YCaRhZn (space group Amm2) / ML-r2SCAN / reflectance (dip in reflectance): 52.2 %
Au2InFe (space group P21/m), neutral In vacancy / ML-r2SCAN / change of the net moment by a vacancy: 0.046 μB
CaHfS3 (space group Pnma) / ML-r2SCAN / highest phonon frequency: 397 cm-1
monoclinic InPd2Mg8 (space group C2/m) / ML-r2SCAN / absorption of a small sphere in water (700 to 1350 nm): 2.53 μm²/μm³
monoclinic SnNiCoMn (space group C2/m) / ML-r2SCAN / resistivity times mean free path along best axis: 10.5 ×10⁻¹⁶ Ω m²
Pb4Ge3TiO12 (space group P1), Pb on Ge's site, in the growth that favours it most / ML-r²SCAN with HSE06 band edges (remark: further charges may be stable) / formation energy with Fermi level at valence band top (charge 0): 1.90 eV
monoclinic CoLa6P2Se3 (space group C2/m) / ML-r²SCAN+rVV10 / highest plasma frequency: 1.90 eV
triclinic BaSr4Ni2Sb2Pd2 (space group P1) / ML-r²SCAN+rVV10 / rms Fermi velocity: 2.66 ×10⁵ m/s